Surrogate-model predictions

alpha-SnO (P4/nmm), (In_Sn + Lu_Sn) complex by surrogate HSE06 -> binding energy Eb for In_Sn⁻ + Lu_Sn⁻ + h⁺ → (In_Sn-Lu_Sn)⁻ (energy cost of separating the pair) 0.06 eV
tetragonal SrTiO3 (I4/mcm), vacancy of Ti next to interstitial C by ML-estimated HSE06 -> binding energy Eb for V_Ti⁴⁻ + Cᵢ⁴⁺ → (V_Ti-Cᵢ)⁰ (energy cost of separating the pair) 3.31 eV
Mg1 O1, (F_O + Liᵢ) complex by estimated HSE06 -> binding energy Eb for F_O⁺ + Liᵢ⁺ + 2 e⁻ → (F_O-Liᵢ)⁰ (energy cost of separating the pair) 0.33 eV
h-BN (P63/mmc), N on B's site next to Sr on B's site by estimated HSE06 (remark: shallow levels aren't counted) -> trap level Et − Ev (+/2+) 0.46 eV
bixbyite In2O3 (Ia-3), Si on O's site next to Ti on In's site by ML-HSE06 -> binding energy Eb for Si_O⁰ + Ti_In⁺ → (Si_O-Ti_In)⁺ (energy cost of separating the pair) 0.68 eV
monoclinic HfO₂, (Fᵢ + Liᵢ) complex by ML-predicted HSE06 (remark: shallow levels aren't counted) -> trap depth Ec − Et (0/+) 4.65 eV
zinc-blende GaAs (F-43m), Si on Ga's site next to interstitial Na by ML-predicted HSE06 -> binding energy Eb for neutral pair from neutral constituents (energy cost of separating the pair) -0.09 eV
4H-SiC (P6₃mc), (Ge_Si + Pd_Si) complex by surrogate HSE06 -> binding energy Eb for Ge_Si⁰ + Pd_Si²⁻ → (Ge_Si-Pd_Si)²⁻ (energy cost of separating the pair) -0.11 eV
As2 Ga1 In1 (P4̄m2), interstitial tungsten diffusion, ordered zinc-blende, 2+ charge state by estimated r²SCAN -> migration barrier 0.95 eV
As1 B1 (F4̄3m), diffusion of boron-site strontium via boron vacancies, zinc-blende, 2- charge state by surrogate r²SCAN -> migration barrier 3.68 eV
Ge1 Si1 (F4̄3m), interstitial tantalum diffusion, ordered zinc-blende, 3+ charge state by ML-predicted r²SCAN -> migration barrier 1.92 eV
low quartz (SiO₂), (Ge_Si + Beᵢ) complex by ML-HSE06 (remark: shallow levels aren't counted) -> trap level Et − Ev (0/+) 4.68 eV
wurtzite BeO, (Ge_Be + Re_Be) complex by ML-estimated HSE06 (remark: shallow levels aren't counted) -> trap level Et − Ev (3+/4+) 2.77 eV
ceria (CeO₂) (Fm3̄m), (Y_Ce + Zn_Ce) complex by ML-predicted HSE06 (remark: shallow levels aren't counted) -> trap level Et − Ev (3-/-) 1.31 eV
zinc monoselenide (ZnSe), complex of a boron-on-zinc substitution and an indium-on-zinc substitution by ML-HSE06 -> binding energy Eb for neutral pair from neutral constituents (energy cost of separating the pair) 0.58 eV
In1 P1, (Nb_In + Hᵢ) complex by ML-HSE06 -> binding energy Eb for neutral pair from neutral constituents (energy cost of separating the pair) 0.72 eV
Si, diffusion of silicon-site beryllium via silicon vacancies, 2- charge state by ML-predicted r²SCAN -> migration barrier 1.47 eV
Al2O3 (R-3c), N migration by the interstitial mechanism, corundum, charge -1 by ML-estimated r²SCAN -> migration barrier 1.81 eV
monoclinic ZrO₂ (P2₁/c), (N_O + Oᵢ) complex by estimated HSE06 -> binding energy Eb for N_O³⁺ + Oᵢ⁰ → (N_O-Oᵢ)³⁺ (energy cost of separating the pair) 2.82 eV
Al1 As1, interstitial antimony diffusion, 1+ charge state by estimated HSE06 -> migration barrier 0.89 eV
O1 Zn1, (La_Zn + La_Zn) complex by ML-predicted HSE06 -> binding energy Eb for La_Zn⁺ + La_Zn⁺ → (La_Zn-La_Zn)²⁺ (energy cost of separating the pair) -0.38 eV
Ga1 N1, (Sn_Ga + Niᵢ) complex by ML-predicted HSE06 -> binding energy Eb for p-type limit, EF = Ev (energy cost of separating the pair) -1.28 eV
diamond (C), (Crᵢ + Hᵢ) complex by surrogate HSE06 -> binding energy Eb for Crᵢ⁺ + Hᵢ⁰ → (Crᵢ-Hᵢ)⁺ (energy cost of separating the pair) 2.9 eV
Al1 N1, iron replacing aluminum complexed with the vanadium interstitial by ML-estimated HSE06 (remark: shallow levels aren't counted) -> trap level Et − Ev (0/+) 3.17 eV